Predictions of a model fitted to DFT:

Calculations on amorphous Nd0.6Al0.4O1.5 on GaN with ML-r²SCAN with hybrid band edges (remark: a learned potential made the glass; this method failed a lab check; 4f levels left out) yield a conduction-band offset ΔE_c (barrier for electrons) of 1.8 eV.

With ML-r²SCAN with hybrid band edges, we obtain for the amorphous Si₀.₉Ba₀.₁O₁.₉–1L MoTe₂ interface (remark: a learned potential made the glass; this method failed a lab check) a conduction-band offset ΔE_c (barrier for electrons) of 2.2 eV.

With ML-r²SCAN with hybrid band edges, we obtain for the amorphous Ge₀.₆Tm₀.₄O₁.₈–GaN interface (remark: a learned potential made the glass; this method failed a lab check; 4f levels left out) a conduction-band offset ΔE_c (barrier for electrons) of 1.3 eV.

With ML-r²SCAN with hybrid band edges, we obtain for amorphous Al0.6B0.4O1.5 on GaP (remark: a learned potential made the glass; this method failed a lab check) a conduction-band offset ΔE_c (barrier for electrons) of 2.6 eV.

With ML-r²SCAN with hybrid band edges, we obtain for the amorphous Al₀.₅Zn₀.₅O₀.₇₆N₀.₃₃–4H-SiC interface (remark: a learned potential made the glass; this method failed a lab check) a conduction-band offset ΔE_c (barrier for electrons) of -0.7 eV.

Calculations on the amorphous Sr₀.₆Ta₀.₄O₁.₆–GaN interface with ML-r²SCAN with hybrid band edges (remark: a learned potential made the glass; this method failed a lab check) yield a conduction-band offset ΔE_c (barrier for electrons) of 1.8 eV.

With ML-r²SCAN with hybrid band edges, we obtain for amorphous Ga0.9Nd0.1O1.5 on GaN (remark: a learned potential made the glass; this method failed a lab check; 4f levels left out) a conduction-band offset ΔE_c (barrier for electrons) of 0.6 eV.

With ML-r²SCAN with hybrid band edges, we obtain for the amorphous TaN₀.₂₄O₂.₁₄–Si interface (remark: a learned potential made the glass; this method failed a lab check) a conduction-band offset ΔE_c (barrier for electrons) of 0.5 eV.